ML-r2SCAN+U predicts that Li₈Mn₃O₁₅Si₄ (C2) has an estimated band gap of 3.3 eV.
ML-r2SCAN meta-GGA predicts that Ca₂In₃Pd (Pmm2) has an estimated band gap of 0.0 eV.